cubic cadmium oxide (space group F-43m, #216), vacancy-mediated Cd self-diffusion, ion charge: 2, path: the easiest / ML-r2SCAN on a learned potential's paths / migration energy barrier 0.85 eV